Estimates, from a fitted model

# ML-estimated modulus of compression [gigapascals]; ML-estimated Young's modulus [GPa]; ML-estimated thermal conductivity κ [W/(m K)]
ErZr = 61 79 15.9
As8Se3 = 34.0 48 1.49
SrZnAsF = 62 80 2.32
Fe0.0189Co0.9241O = 176 170 10.2
CsCl0.9F0.1 = 17.9 22 0.61
AlVNi1.94Co0.06 = 177 160 12.0
FeVP = 203 320 11.9
BiAlY2O6 = 127 160 2.07